# ML estimates (not simulated directly)

| crystal | space group | system | functional | remark | result |
|---|---|---|---|---|---|
| a-Zr–Li–O–N (32.8 at.% Zr, 6.2 at.% Li, 45.8 at.% O and 15.3 at.% N) | - | - | ML-r2SCAN with HSE06's shift | a learned potential made the glass; this method failed a lab check | estimated optical band gap Eg from the Tauc plot 3.53 eV |
| cubic GaP(110)/rhombohedral GaF3(01-12) junction | - | - | ML-r2SCAN+rVV10 with HSE06 band edges | - | valence band offset of the film with respect to the substrate 5.66 eV |
| Al8SiSb6Te | F-43m | Mg on Sb's site | ML-r2SCAN+rVV10 with HSE06 band edges | further charges may be stable | E(0/-) - E_VBM 0.48 eV |
| ML MoSi2N4/Pd(110) | - | - | ML-r2SCAN+rVV10 | - | ideal work of separation (unrelaxed) 0.75 J/m^2 |